{"compound": "LaInO₃", "space_group": "Pnma", "system": "Cl-for-O substitution", "method": "ML-HSE", "remark": "further charges may be stable", "(+/0) donor level above the valence band [eV]": 4.36}
{"compound": "Rb₅NaO₂Te", "space_group": "P4/mmm", "method": "ML-HSE", "estimated bandgap [eV]": 1.79}
{"compound": "(101) Y₅Co₂Au surface", "space_group": "I4/mcm", "method": "ML-r²SCAN", "work function φ [eV]": 3.00}
{"compound": "Rb₅GeP₃", "space_group": "P2₁/c", "method": "ML-r2SCAN+rVV10", "bulk modulus B [GPa]": 20.5}